These notes report only estimates from a machine-learned model of what the named methods would give, not calculations or measurements. Some random noise has been added.

With estimated HSE06, the binding energy (energy released when two neutral defects form a neutral pair) for the Ge monovacancy as a nearest neighbour of the Zn interstitial in SiGe is 3.6 eV.
For the interface segregation energy (lowest-energy interface site minus semiconductor bulk site) for interstitial Na in the interfacial region of Hf3Si2 (U3Si2 type)/Ge(111) (remark: an idealized interface), the estimated r2SCAN value is -1.8 eV.
Property: pair binding energy (energy of the isolated neutral defects minus that of the neutral pair); system: one Ti atom in place of a host Ga atom in the first coordination shell of a single Sc interstitial in Ga2O3 (C2/m); estimated HSE06 value: -0.29 eV.
If estimated HSE06 is used for substitutional Te on the As site adjacent to the Ti-on-In substitution in InGaAs2 (P-4m2), the resulting defect binding energy (pair and separate parts all uncharged, positive means bound) is 0.4 eV.
With exchange and correlation described by estimated r2SCAN+rVV10, the work of adhesion (energy per area to part the interface into relaxed surfaces, leaving the impurity where the energy is lower) for the Sb(0001)/CoSi(001) (FeSi structure) interface with 1.25 ML of N (remark: this method has passed no lab check, and failed one on pairs that react) is about 0.8 J/m2.
For a film of RuAl(110) on IrO2(110) (rutile structure) with 6.7 atoms of H per square nanometre at the interface (remark: not checked against measurements), the work of separation (relaxed separated slabs minus the joined interface, per unit area, with the impurity on its preferred side) at the estimated r2SCAN level of theory is about 1.7 J/m².
With exchange and correlation described by estimated HSE06, the complex binding energy (sum of the two neutral formation energies minus that of the neutral pair) for a single Mg atom replacing Ge directly beside an extra Co atom between lattice sites in SiGe, ordered as zinc blende (the real alloy is random) is 1.9 eV.
Density functional theory with estimated HSE06 puts the defect binding energy (pair and separate parts all uncharged, positive means bound) for B on a host lattice site in the first coordination shell of the C_Ge substitutional defect in germanium at -0.4 eV.
The estimated r2SCAN value of the relaxed film-substrate work of separation for RuAl(110)/MnP-type NiGe(011) with H at 13.3 atoms per nm² between film and substrate (remark: not checked against measurements) is 1.13 J/m2.
At the estimated HSE06 level, the complex binding energy (sum of the two neutral formation energies minus that of the neutral pair) for substitutional Co on the Si site next to S on the Si sublattice in silicon is 1.9 eV.
For a system consisting of a single Te atom replacing O with P occupying one O site as its nearest neighbour in rock-salt MgO, the estimated HSE06 binding energy (cost of moving the two defects far apart, all species neutral) is about 0.24 eV.
Here the binding energy (energy released when two neutral defects form a neutral pair) for a pair of adjacent defects in bulk 2H-WS2 comprising the C_S substitutional defect and a single Sc interstitial is given by estimated HSE06 as 2.71 eV.
The predicted solute segregation energy (energy with the dopant at its preferred interface site less that with it in the semiconductor) for an interface between MoSi2 and Ge(110) containing a single Ga atom replacing Ge (remark: an idealized interface), using estimated r2SCAN, is -0.26 eV.
